CrCo6B7IO21 (space group R3c, rhombohedral) by ML-r²SCAN+U and HSE06 → largest thickness coupling k2 0.39 %
SrY2TiO6 (space group R3) by ML-r2SCAN → largest thickness coupling k2 3.64 %
TlVP2S7 (space group C2, monoclinic) by ML-r²SCAN+rVV10 and HSE06 → largest thickness coupling k2 1.97 %
Sr3Ga3SbSi2O14 (space group P321) by ML-r2SCAN → largest thickness coupling k2 1.20 %
KV(HPO3)2 (space group Cmc21, orthorhombic) by ML-r²SCAN+U and HSE06 → largest thickness coupling k2 3.07 %
Ba7Br2F12 (space group P-6, hexagonal) by ML-r2SCAN → largest thickness coupling k2 0.59 %
Ge3(AsO4)F3 (space group P1, triclinic) by ML-r2SCAN → largest thickness coupling k2 21.69 %
Sr2N7Br (space group P213, cubic) by ML-r2SCAN → largest thickness coupling k2 1.28 %
chalcopyrite BeGeP2 by ML-r2SCAN → largest thickness coupling k2 0.08 %
CaBr (calcium bromide) (space group F-43m, cubic) by ML-r2SCAN → largest thickness coupling k2 2.15 %
CaTeS2 (space group Pm) by ML-r²SCAN+rVV10 and r²SCAN → largest thickness coupling k2 14.40 %
Rb5Sc4Si4O16F (space group I-4, tetragonal) by ML-r2SCAN → largest thickness coupling k2 0.21 %